At the ML-r2SCAN with HSE06's shift level, amorphous Si69Zr31 oxynitride with 30% N (remark: a learned potential made the glass; this method failed a lab check) shows a predicted Tauc gap of 4.0 eV. At the ML-r2SCAN+rVV10 with HSE06 band edges level, the monolayer PtTe2/Sn (101) interface (remark: this method failed a lab check) shows an electron barrier of 0.7 eV. According to ML-r²SCAN, NaRuF6 (space group R-3) has a formation energy of -2.3 eV/atom. According to ML-r2SCAN+rVV10 with HSE06 band edges, a Pd_Sb center in SbAs3Se6 (space group No. 11) (Δμ at the growth limit of lowest defect ΔHf) (remark: further charges may be stable) has a formation energy with Fermi level in mid gap of 0.5 eV. At the ML-r²SCAN level, DyAgSe2 (space group No. 109) shows an electron effective mass of 0.25 m_e. At the ML-r2SCAN+rVV10 with HSE06 band edges level, La2SiO5 (100) with a Tl (0001) overlayer shows an electron barrier of 2.5 eV. At the ML-r²SCAN level, LaAs3O6 (space group P213) (temperature: 300) shows a mean lattice thermal conductivity with one isotope of each element at 300 K by the Boltzmann equation in r2SCAN of 0.7 W/(m K). According to ML-r2SCAN+rVV10, Y5RhTe4 (space group No. 139) has a formation energy of -1.4 eV/atom. According to ML-r²SCAN, a (10-14) slab of RbLaO2 (space group No. 166) has an ionization potential of 3.5 eV. According to ML-r2SCAN+rVV10, a-La24.6Sn12.1Zn1.1O62.2 (remark: a learned potential made the glass) has a density of 6.3 g/cm³. According to ML-r²SCAN, a (21-30) slab of Hf5Ge3In (space group No. 193) has a work function of 4.2 eV. According to ML-r2SCAN+rVV10, V(110) on Ta-ended TaB2(0001) (aluminium diboride structure) (remark: this method failed a lab check) has a work of separation of 5.5 J/m². At the ML-r²SCAN level, Y3Rh2Cu2Si4 (space group No. 71) shows a shear modulus of 78 GPa. At the ML-RPBE level, a (001) slab of Cd2InBi5 (space group No. 8) shows a surface energy of 0.1 J/m2. According to ML-r²SCAN, Ir3Cd on amorphous HfSiO4 with 4.5 O/nm² between them (remark: a learned potential made the glass) has a unrelaxed work of separation of 1.5 J/m². According to ML-r²SCAN, Tm2ZnS4 (space group Pnma) has a static dielectric constant of 13.